About these data: all values are estimated by a machine-learned model of the named method and are neither calculated nor measured. Some random noise has been added.

When the Zr_i defect in the interfacial region of Lu (hcp)/Si(110) (remark: an idealized interface) is treated with ML-estimated r2SCAN, the energy of segregation (dopant at the optimal interface site minus dopant in the semiconductor) is -2.03 eV.
For the Pt/Si(110) heterointerface hosting the Be-on-Si substitution (remark: an idealized interface), ML-estimated r2SCAN gives the segregation energy as -2.4 eV.
Applied to the first-neighbour pair formed by substitutional Pt on the Ge site and an empty Ge lattice site in SiGe, ML-estimated HSE06 gives the pair binding energy (energy of the isolated neutral defects minus that of the neutral pair) as about 2.15 eV.
The ML-estimated HSE06 functional places the defect-defect binding energy for substitutional Sb on the O site immediately neighbouring the Se-on-O substitution in rutile GeO2 (remark: all defects neutral) at about -0.24 eV.
For P at a site normally held by Si placed at the La-on-Si(110) interface (remark: an idealized interface), ML-estimated r2SCAN gives the segregation energy (dopant energy at the best interface site minus that inside the semiconductor) as -1.81 eV.
The value we adopt for the ML-estimated r2SCAN segregation energy (final minus initial energy as the dopant leaves the semiconductor interior for the best interface site) of the Li interstitial at the interface that SiGe(001) forms with LaRh2 (relaxed from COD 1539384) (remark: an idealized interface) is 0.0 eV.
For an interface holding 9.7e14 atoms/cm² of F between Cu(111) and N-ended TaN(10-12) (tungsten carbide structure) (remark: this method has passed no lab check, and failed one on pairs that react), the relaxed interfacial work of separation at the ML-estimated r2SCAN+rVV10 level of theory is about 0.28 J/m².
When Ca(001) on β-gallia-type Ga2O3(100) with O impurities at 9.1e14 cm⁻² where the two meet (remark: not checked against measurements) is treated with ML-estimated r2SCAN, the work of separation is 1.03 J/m².
As for a monovacancy with two As and one Se substituted in its first shell in Si, the cluster binding energy (isolated neutral vacancy and dopants minus the neutral cluster) with ML-estimated HSE06 comes out at 6.20 eV.
In the ML-estimated r2SCAN description of an interface between Ta and Ge(111) containing the Ni interstitial (remark: an idealized interface), the dopant segregation energy (positive if the dopant prefers the semiconductor interior to every interface site) is -1.8 eV.
ML-estimated HSE06 predicts the neutral binding energy (referenced to the two isolated neutral defects, positive if pairing is favoured) for the Na adatom with one B atom in place of a host W atom as its nearest neighbour in monolayer WS2 to be 2.3 eV.
With exchange and correlation described by ML-estimated HSE06, the interstitial-to-cluster binding energy for a single Pt interstitial attached to the dopant-decorated vacancy Be4V in germanium (remark: all defects neutral) is 3.2 eV.
